non-crystalline Si₃₁.₅Mg₂.₅B₁.₄O₅₈.₈N₅.₈ was studied in ML-r2SCAN (remark: a learned potential made the glass), where its static dielectric constant equals 4.47.
Antisite Cd on the vanadium sublattice in Cd₂V₂O₇ (P2₁/c, #14) was studied in ML-HSE06 (remark: further charges may be stable), where its (0/-) level relative to the valence band maximum equals 2.38 eV.
Within ML-r2SCAN, a neutral O vacancy in Ti17O32 (C2/m) (O-rich) is found to have a formation energy E_f of 5.28 eV.
Ti₄TaIr (R3m, #160) was studied in ML-r2SCAN, where its modulus of rigidity equals 70 GPa.